Estimates, from a fitted model

Columns: ML-estimated volume per atom [Å³]; ML-estimated thermal conductivity [W/(m K)]
Ga2TiBr8, 31.6, 0.9
TbCd2Ni2, 18.58, 36
AuI3, 37.5, 0.71
BaVC2H7O8, 10.17, 1.5